Calculated results with some random noise added

Formula, Space group, Case, Theory, Remark, Result
wurtzite GaN, -, As_N-In_Ga pair, approximate HSE06, -, complex binding energy with E_F at the conduction band's bottom -0.48 eV
monoclinic HfO2, -, Ca on Hf's site next to Ca on Hf's site, approximate HSE06, the host may rearrange around Ca_Hf–Ca_Hf(0); the host may rearrange around Ca_Hf(0), fixed-charge binding energy (q = 0) 0.12 eV
silicon, -, first-neighbour pair formed by a single C atom replacing Si and the Ni interstitial, approximate HSE06, -, energy gain upon C_Si(0) + Ni_i(0) → C_Si–Ni_i(0) 0.2 eV
α-quartz SiO2, -, C substituting for O beside a C atom occupying an O site, approximate HSE06, -, reaction energy gain for C_O(-1) + C_O(0) → C_O–C_O(-1) 3.88 eV
alpha-Al2O3, R-3c, substitutional magnesium on the aluminum sublattice beside carbon substituting for aluminum, approximate HSE06, C_Al–Mg_Al(-4) has rearranged away from the named sites; the host may rearrange around C_Al–Mg_Al(-4); C_Al–Mg_Al(-4) may not be converged; the host may rearrange around C_Al(-3), binding energy (attraction positive) for C_Al(-3) + Mg_Al(-1) → C_Al–Mg_Al(-4) -0.8 eV
4H-carborundum, -, complex of a gallium dopant on a silicon site and a vanadium dopant on a silicon site, approximate HSE06, -, binding energy (positive if they attract) (Ga_Si(-1) + vanadium_Si(0) → Ga_Si–vanadium_Si(-1)) 0.26 eV
β-Si3N4, -, C on N's site next to Hf on Si's site, approximate HSE06, -, binding energy (Fermi level at the valence band's top) -0.91 eV
bixbyite Sc2O3, -, F atom occupying an O site next to F on the O site, approximate HSE06, -, "energy lowering upon pairing, F_O(0) + F_O(0) → F_O–F_O(0) 0.43 eV"
HfZrO4, Pc, "Sr_Hf-Ta_Hf pair, an ordered alloy", approximate HSE06, -, pair binding energy (Sr_Hf(-2) + Ta_Hf(+1) → Sr_Hf–Ta_Hf(-1)) 0.73 eV
A-type La2O3, -, complex of Si substituting for La and an O vacancy, approximate HSE06, -, "energy lowering upon pairing, Si_La(+1) + v_O(+1) → Si_La–v_O(+2) 0.06 eV"
germanium, -, indium at a germanium site paired with the germanium vacancy, approximate HSE06, -, binding energy (positive if they attract) (Fermi level at mid-gap) 1.09 eV